Estimates from a network trained on simulations for possibly hypothetical materials.

With ML-r2SCAN+U, we obtain for LiCu2P3O10 in P2_1/m a vibrational free energy (50 K) of 92 meV/atom.
With ML-r2SCAN, we obtain for yttrium metaphosphate in Cc a vibrational free energy (50 K) of 97 meV/atom.
Calculations on Zn3CrN4 in Pmn2_1 with ML-r2SCAN yield a vibrational free energy (50 K) of 72 meV/atom.
Calculations on Zn6CuHgPd2O12 in P21212 with ML-r2SCAN yield a vibrational free energy (50 K) of 61 meV/atom.
With ML-r2SCAN+rVV10, we obtain for NaBiTe2 in C2/c a vibrational free energy (50 K) of 14 meV/atom.
Calculations on Li2Lu2AlOsO8 in P3m1 with ML-r2SCAN yield a vibrational free energy (50 K) of 70 meV/atom.
Calculations on SrZnCuF6 in P312 with ML-r2SCAN+U yield a vibrational free energy (50 K) of 44 meV/atom.
With ML-r2SCAN, we obtain for NaNd2OsO6 in P21/c a vibrational free energy (50 K) of 60 meV/atom.
Calculations on AlCu2AgF8 in Cc with ML-r2SCAN yield a vibrational free energy (50 K) of 53 meV/atom.
Calculations on gallium monoxide in Imm2 with ML-r2SCAN yield a vibrational free energy (50 K) of 64 meV/atom.
Calculations on Sr12Ca8Ge5I12Cl8 in C2/m with ML-r2SCAN+rVV10 yield a vibrational free energy (50 K) of 20 meV/atom.
Calculations on Sc2SO6 in Pm with ML-r2SCAN yield a vibrational free energy (50 K) of 87 meV/atom.